Surrogate-model predictions for materials that may not exist (not simulated directly)

* Ca₆Hf₃Sb₂P₆ in No. 11: ML-r2SCAN meta-GGA mean linear thermal expansion at 300 K 10.9 ppm/K
* a-GeAsSb (atomic ratio Ge:As:Sb = 23:30:47): ML-r2SCAN with HSE06's shift (remark: a learned potential made the glass; this method failed a lab check) predicted Tauc gap 0.27 eV
* AlSi2C2N in P63mc, interstitial Al: ML-r2SCAN with HSE06 band edges (remark: further charges may be stable) transition level above valence band (+1/0) 3.26 eV
* Mo in No. 223, isolated Pt impurity: ML-r2SCAN meta-GGA heat of solution from its element -0.48 eV
* K₂YUS₄ in No. 10: ML-HSE06 hybrid DFT predicted band gap 0.72 eV
* NaCe₅NpS₁₀ in No. 82, at 300 K: ML-r2SCAN meta-GGA isotopically pure lattice thermal conductivity 1.58 W/(m K)
* a-Lu–La–Al–Hf–O (13.2 at.% Lu, 12.8 at.% La, 6.6 at.% Al, 6.2 at.% Hf and 61.2 at.% O): ML-r2SCAN+rVV10 (remark: a learned potential made the glass) Young's modulus 106 GPa
* Ca₂Co₄GaP₃ in No. 115: ML-r2SCAN meta-GGA shear modulus 75 GPa
* Pm-3m BaSnO3(110) on P-4m2 InGaP2(100) [zincblende (110)]: ML-r2SCAN+rVV10 with HSE06 band edges valence offset (film less substrate) -2.82 eV
* RbAgZrTe₃ in No. 2: ML-r2SCAN and r2SCAN+rVV10 electronic permittivity 9.7
* MnGeBO5 in P-1: ML-r2SCAN+U hole mass 4.3 m_e
* Tl₆RaSe₄ in No. 186, (11-20) slab: ML-r2SCAN meta-GGA surface energy 0.21 J/m2